{"formula": "Ca9Eu3Bi12Au32", "sg": "C2/m", "xc": "ML-r²SCAN+rVV10", "states at Fermi level with spin-orbit coupling [per eV per atom]": 0.398}
{"formula": "wurtzite lithium chloride", "xc": "ML-r²SCAN", "vibrational free energy (100 K) [meV/atom]": 39.4}